Estimated by a model fitted to DFT

Q: What does surrogate r2SCAN+rVV10 give for Ibam Ba2ZnAs2(010) on P21/c HfO2(11-1)?
A: The work of separation is 0.7 J/m².

Q: What does surrogate r2SCAN+rVV10 give for pyrite-type CuS2 (110) grown on tetragonal ZrAl3 (001)?
A: The work of separation is 2.78 J/m².

Task: estimate the surrogate r2SCAN+rVV10 result for ε-ZnO2H2 (001) grown on perovskite GdGaO3 (110).
Answer: work of separation 1.99 J/m²

Q: What does surrogate r2SCAN+rVV10 give for rhombohedral Bi2GeTe4 (0001) grown on rhombohedral KErTe2 (0001)?
A: The work of separation is 0.29 J/m².